Compound; Symmetry; System; Method; Remark; Result
RhAu; P4/nmm; paired Au-on-Rh and Rh-on-Au antisites, charge: 0; ML-r2SCAN; -; site-exchange energy for two neighboring atoms 0.41 eV
SiGe3 with an amorphous Ga0.6Zr0.4O1.7 overlayer; -; -; ML-r2SCAN with hybrid band edges; "a learned potential made the glass; this method failed a lab check"; electron tunneling barrier 1.12 eV
SrZnAl3; I4mm; -; ML-r2SCAN; -; shear elastic modulus 46.0 GPa
Bi3AlO6; Cc; -; ML-r2SCAN; -; electronic contribution to the dielectric constant from r2SCAN 5.15
Gd2Al2In; Cmmm; -; ML-r2SCAN; -; heat of formation -0.54 eV per atom
WC contact on BeTe(001); -; -; ML-r2SCAN; -; specific interface energy γ_i 2.83 J m-2
cubic BaF2(111) on orthorhombic Ag5SbS4(010); -; -; ML-r2SCAN+rVV10 with HSE06 band edges; -; VBO (BaF2 relative to Ag5SbS4) -3.51 eV
single-layer PdS2 contacted by Cu(110); -; -; ML-r2SCAN+rVV10; -; work per unit area to rigidly separate the interface 1.32 J m-2
WS2O8; C2/c; -; ML-r2SCAN+rVV10; -; heat of formation -1.52 eV per atom
Nb2AlB2; Cmmm; (111)-oriented surface; an ML model of the study of adsorption in HSE06+D4 (starting from r2SCAN's structures); -; adsorption energy ΔE_S calculated with HSE06+D4 -2.69 eV
Mg2CoAs2; Ibam; -; ML-r2SCAN; -; shear elastic modulus 31.9 GPa
HfMo2O8 (hafnium molybdate); C2/c; -; ML-HSE06; -; predicted electronic band gap 4.36 eV